Machine-learning estimates, not calculations

estimated r2SCAN predicts that interstitial Cl atoms [+1] in rock-salt MgO has a migration enthalpy of 1.29 eV.